A fitted model's guesses for materials that may not exist (not simulated directly).

| crystal | symmetry | case | theory | remark | ε(0/-) − E_v [eV] |
|---|---|---|---|---|---|
| ZnInPSe | R3m | P vacancy | ML-r2SCAN with HSE06 band edges | further charges may be stable | 1.19 |
| RbScCr₂O₈ | C2/m | antisite O on the Sc sublattice (OSc) | ML-r2SCAN with HSE06 band edges | further charges may be stable | 2.39 |
| Mg₆SeS₅ | C2/m | N replacing S (NS) | ML-r2SCAN with HSE06 band edges | further charges may be stable | 0.49 |
| K2Au2SnS4 | P-1 | Sb on Sn's site | ML-r2SCAN+rVV10 with HSE06 band edges | further charges may be stable | 1.76 |
| RbBSe3 | P21/c | Br on Se's site | ML-r2SCAN+rVV10 with HSE06 band edges | further charges may be stable | 1.14 |
| CdSbP | C2 | O on P's site | ML-r2SCAN+rVV10 with HSE06 band edges | further charges may be stable | 0.57 |
| MgAl2SiN4 | I-42m | Ni on Mg's site | ML-HSE06 | further charges may be stable | 3.58 |
| BeZnGe₂As₄ | I4̄ | Li replacing Zn (LiZn) | ML-r2SCAN with HSE06 band edges | further charges may be stable | 0.02 |
| lithium hexafluoroniobate | R3̄ | Se replacing F (SeF) | ML-HSE06 | further charges may be stable | 5.48 |
| Ga₄AsP₃ | P4̄3m | Si replacing P (SiP) | ML-HSE06 | further charges may be stable | 0.08 |
| In₃AlO₆ | R3̄ | Mg replacing In (MgIn) | ML-r2SCAN with HSE06 band edges | further charges may be stable | 1.08 |
| Fr₃RbP₄O₁₂ | P321 | N replacing O (NO) | ML-r2SCAN with HSE06 band edges | further charges may be stable | 2.60 |
| lithium boron nitride | P2₁/c | Mg replacing Li (MgLi) | ML-DD-RSH-CAM | further charges may be stable | 5.16 |
| Ba3ZrSi2O9 | P21/c | O vacancy | ML-r2SCAN with HSE06 band edges | further charges may be stable | 5.68 |
| Mg6TiTe8 | Fm-3m | interstitial Te | ML-HSE06 | further charges may be stable | 1.03 |
| Ca₃Cu₂Zn₂As₄ | P3̄m1 | Li replacing Zn (LiZn) | ML-HSE06 | further charges may be stable | 0.01 |
| Cu2Al2TeSe3 | C2 | V on Al's site | ML-DD-RSH-CAM | further charges may be stable | 1.44 |
| NdWO₄Cl | P1̄ | N replacing O (NO) | ML-r2SCAN with HSE06 band edges | further charges may be stable; 4f levels left out | 1.51 |
| Mg₃Se₂S | Cc | Pd replacing Mg (PdMg) | ML-HSE06 | further charges may be stable | 2.19 |
| CaIn2S4 | Fddd | In on Ca's site | ML-HSE06 | further charges may be stable | 1.69 |
| SnW₃O₈ | Ia3̄ | Sb replacing Sn (SbSn) | ML-r2SCAN with HSE06 band edges | further charges may be stable | 1.90 |
| BaSi₇P₁₀ | P1 | N replacing P (NP) | ML-r2SCAN with HSE06 band edges | further charges may be stable | 1.60 |
| MgNiInTaO₆ | R3 | In-site vacancy (VIn) | ML-r2SCAN with HSE06 band edges | further charges may be stable | 1.29 |
| SrGaTaO5 | C2/c | Li on Sr's site | ML-r2SCAN with HSE06 band edges | further charges may be stable | 1.23 |